AuPb2 deposited on InGaP2(110)
functional: ML-r2SCAN with HSE06 band edges
remark: this method failed a lab check
n-type Schottky barrier height: 1.03 eV

AlxGa1−xAs (x = 0.125)/Al0.1875Ga0.8125As0.625P0.375 interface on In0.625Ga0.375As(001)
functional: ML-HSE06 + spin-orbit coupling
remark: this method failed a lab check
conduction band lineup (second layer measured from the first layer): 0.22 eV

cubic La(111) deposited on trigonal MgBr2(0001)
functional: ML-r2SCAN+rVV10
remark: this method failed a lab check
ideal work of separation (W_sep): 0.25 J m-2

92.3La2O3–7.7HfO2 glass (mol%)
functional: ML-r2SCAN+rVV10
remark: a learned potential made the glass
formation energy E_f: -3.66 eV atom⁻¹

MgS1−xTex (x = 0.75)/Hg0.0625Cd0.9375S0.25Se0.75 interface on ZnTe(001)
functional: ML-HSE06 + spin-orbit coupling
remark: this method failed a lab check
conduction band lineup (second layer measured from the first layer): -1.58 eV

Y3Lu3PdGa2 (10-10) (P-62m)
functional: ML-r²SCAN
electron work function: 3.12 eV

In2BiO3(PO4) (Cm)
functional: ML-r²SCAN
electronic dielectric constant: 4.01

Sr3CdO4 (Pm-3m), temperature: 300
functional: ML-r²SCAN
isotropic average of the lattice thermal conductivity tensor at room temperature without isotopic disorder (phonon Boltzmann equation, r2SCAN meta-GGA): 5.8 W m-1 K-1